Estimates from a network trained on simulations for known or invented materials (not first-principles results):

Ba4Sr8Fe6S14O7 in P-1 / ML-hybrid DFT (HSE06) / electronic dielectric constant 4.93
trigonal La3Ni5 (0001) surface in P-3 / ML-DFT (r2SCAN) / surface formation energy 0.81 J/m^2
hexagonal Sr5Zr3Al12ZnRh2 in P-6 / ML-DFT (r2SCAN) / estimated band-gap energy 0.00 eV
Hg0.625Mg0.375S/Cd0.5Mg0.5S on InP(001) / ML-HSE06 with spin–orbit coupling (remark: this method failed a lab check) / conduction band offset Ec(second layer) − Ec(first layer) 0.98 eV
a-Ga–Ge–Se–S (6 at.% Ga, 53 at.% Ge, 24 at.% Se and 17 at.% S) / ML-r2SCAN+D3 (remark: a learned potential made the glass) / formation energy per atom -0.13 eV/atom
tetragonal NbPd6Te in P4/mmm / ML-DFT (r2SCAN) / K0 156 GPa
trigonal Ba3Te2Se (10-10) surface in P-3m1, from the bulk band edges / ML-r2SCAN+rVV10 / VBM depth below vacuum 3.81 eV
monolayer arsenene in contact with Ca2N / ML-r2SCAN+rVV10 / unrelaxed W_sep 1.72 J/m^2
monolayer SnSe2 in contact with Ru(10-11) / ML-r2SCAN+rVV10 with HSE06 band edges (remark: this method failed a lab check) / electron barrier height 0.37 eV
R-3m PdCoO2(0001) on R-3 Y6WO12(10-11) / ML-r2SCAN+rVV10 with HSE06 band edges (remark: this method failed a lab check) / electron barrier height 0.97 eV
triclinic BiP2O6F in P-1 / ML-r2SCAN+rVV10 / E_f -2.27 eV/atom
Ti6Au3As2Te in I-4 / ML-DFT (r2SCAN) / E_f -0.65 eV/atom